Properties predicted by machine learning for possibly hypothetical materials (not simulated directly)

According to ML-DFT (r2SCAN), the Ta₄SiC₂ (21-30) surface (space group P6₃/mmc, #194) has a surface energy σ of 2.65 J m⁻².
At the ML-r2SCAN+rVV10 level, Cu₂B₂SeS₃ (space group C2, #5) (remark: without LO-TO splitting) shows a highest optical phonon frequency at Γ of 657 1/cm.
At the ML-r2SCAN+rVV10 level, the (101) surface of NaCuAl2S4 (space group Pmn21) shows a VBM depth below vacuum of 4.76 eV.
At the ML-DD-r2SCANH with spin-orbit coupling level, K2HgGeTe4 (space group I-42m) shows a predicted VBM–CBM gap of 1.07 eV.
According to ML-r2SCAN+rVV10, δ-NbN (100) grown on Zr₅Ge₃ (10-10), lattice match 2 (remark: this method failed a lab check) has a work of interfacial separation of 3.02 J m⁻².
At the ML-r2SCAN+rVV10 level, P6/mmm VB2(10-11) on Fm-3m HoS(100) (remark: this method failed a lab check) shows a work of interfacial separation of 1.88 J m⁻².
At the ML-DFT (r2SCAN) level, CaMn₄Al₈ (space group I4/mmm, #139) shows an average linear thermal expansion coefficient at 300 K of 14.1 ×10⁻⁶ K⁻¹.
At the ML-DFT (r2SCAN) level, the Sc–Ta antisite pair in TaSc₂ (space group Immm, #71) (charge: 0) shows a formation energy of a pair of neighbouring anti-site defects of 0.41 eV.